The numbers that follow are not calculations or measurements: all are machine-learned estimates of what the specified method would give. Some random noise has been added.

In the case of Fe at an interstitial site in the first coordination shell of an interstitial Zr atom in bulk hexagonal BN (remark: all defects neutral), the pair binding energy from ML-estimated HSE06 is 2.2 eV.
Within the ML-estimated HSE06 approximation, the binding energy for one Mn atom in place of a host Ti atom in the first coordination shell of Ca substituting for Ti in TiO2 (P42/mnm) (remark: all defects neutral) takes the value 1.6 eV.
For the C_Ge substitutional defect with a vacant O site as its nearest neighbour in quartz-type GeO2 (remark: all defects neutral), the pair binding energy at the ML-estimated HSE06 level of theory is 0.2 eV.
The ML-estimated HSE06 prediction for the complex binding energy (sum of the two neutral formation energies minus that of the neutral pair) of the 1NN complex of an interstitial Sc atom with the Sc interstitial in ZnO (P63mc) is about -0.08 eV.
Here the pair binding energy (energy of the isolated neutral defects minus that of the neutral pair) for a complex of interstitial S and Sr at a site normally held by Hf at nearest-neighbour separation in monoclinic HfO2 is given by ML-estimated HSE06 as about 3.0 eV.
The ML-estimated HSE06 binding energy (neutral pair relative to its separate neutral parts, positive if bound) for the nearest-neighbour configuration of a single C atom replacing La and Y at a site normally held by La in hexagonal La2O3 is about -0.7 eV.
